The numbers that follow are not calculations or measurements: all are machine-learned estimates of what the specified method would give. Some random noise has been added.

Estimated interstitial binding energy (relative to the existing neutral cluster and a distant neutral interstitial, positive if bound) for the Zn3V complex in Ge after capturing sodium at an interstitial site (ML-predicted HSE06): 2.19 eV.
Checked the ML-predicted HSE06 binding energy E_b (neutral pair from neutral constituents, positive means attraction) for a complex of substitutional Cd and an interstitial Co atom in Si and got about 1.6 eV.
We report the ML-predicted HSE06 interstitial trapping energy (energy before capture minus energy after, neutral charge states throughout) for the defect in silicon-I made by adding a single scandium interstitial to the C2V cluster as 5.7 eV.
The pairing energy for neutral defects (positive = bound) that ML-predicted HSE06 assigns to the complex formed by an Al substitutional and a vanadium substitutional in diamond cubic elemental silicon is 0.9 eV.
Estimated E_bind for neutral defects (positive = bound) for the Au_{Ge}–Ru_{i} center in Ge (ML-predicted HSE06): 1.5 eV.
In the case of Ti on Si's site next to interstitial Ta in diamond cubic Si (Fd-3m), the E_bind (neutral pair from neutral constituents, isolated defects minus complex) from ML-predicted HSE06 is 1.55 eV.
ML-predicted HSE06 interstitial trapping energy for the complex formed when the tungsten interstitial joins the dopant-decorated vacancy ZnV in diamond cubic Si (remark: all defects neutral): 2.24 eV.
Note that the ML-predicted HSE06 incremental interstitial binding energy for an extra molybdenum atom between lattice sites added to the P4V cluster in silicon (Si) (remark: all defects neutral) is about 1.9 eV.
[ML-predicted HSE06] The E_bind for neutral pair from neutral constituents (> 0 is attractive) for a nearest-neighbor C_Si–Al_Si pair in diamond cubic Si is 0.7 eV.
Q: What is the ML-predicted HSE06 binding energy (neutral pair from neutral constituents, > 0 is attractive) for zirconium in an interstitial position next to scandium in an interstitial position in Si? A: about 1.4 eV.
The ML-predicted HSE06 trap binding energy (last interstitial only, all species neutral, positive if trapped) for diamond-cubic Ge (Fd-3m) containing interstitial zirconium attached to the vacancy-centred Bi3V cluster is 1.71 eV.
According to ML-predicted HSE06, the neutral-interstitial binding energy for the complex formed when an interstitial scandium atom joins a vacancy decorated with one C on adjacent substitutional sites in Si equals about 4.8 eV.
If you need the E$_{bind}$ (positive means attraction) for neutral pair from neutral constituents for the Na-Ti pair (NaGe–TiGe) in germanium, ML-predicted HSE06 gives 1.7 eV.
[ML-predicted HSE06] The trap binding energy (last interstitial only, all species neutral, positive if trapped) for an interstitial sulfur atom held at a vacancy with one C on neighbouring lattice sites in diamond cubic Si is 5.5 eV.
For one silver atom in an interstitial position attached to the vacancy-centred Te2V cluster in diamond-cubic Ge (remark: all defects neutral), the binding energy of the added interstitial expected from ML-predicted HSE06 is 2.2 eV.
